Calculated results with some random noise added

We ran approximate HSE06 on C_O-Fᵢ in baddeleyite (O₂Zr) (remark: C_O–F_i(0) can rearrange into a lower defect; the host may rearrange around C_O–F_i(0); C_O–F_i(-1) can rearrange into a lower defect; the host may rearrange around C_O–F_i(-1); C_O–F_i can rearrange into a lower defect) and found that its (-/0) acceptor level above the valence band is 3.68 eV.
We ran approximate HSE06 on Mg on Si's site in 4H-SiC (P63mc) and found that its (0/+) donor level above the valence band is 0.24 eV.
We ran approximate HSE06 on C on O's site next to F on O's site in alpha-Al2O3 (R-3c) and found that its (0/+) donor level above the valence band is 3.08 eV.
We ran approximate HSE06 on N_O-Si_Hf in ferroelectric orthorhombic HfO₂ (remark: some electrons of N_O–Si_Hf(-2) may be the host's own) and found that its (2-/-) double acceptor level above the valence band is 5.32 eV.
When Mg on Hf's site next to Y on Zr's site in HfZrO4 (Pc) (an ordered alloy) is calculated with approximate HSE06 (remark: the host may rearrange around Mg_Hf–Y_Zr(0)), the (-/0) acceptor level above the valence band is 1.34 eV.
When Zr_Ga-Va_O in monoclinic Ga₂O₃ is calculated with approximate HSE06 (remark: at or just beyond a band edge in HSE06), the (-/0) acceptor level above the valence band is 5.08 eV.
We ran approximate HSE06 on Mg_Si-N_O in quartz (O₂Si) (P3₂21) (remark: Mg_Si–N_O can rearrange into a lower defect) and found that its (+/2+) double donor level above the valence band is 2.02 eV.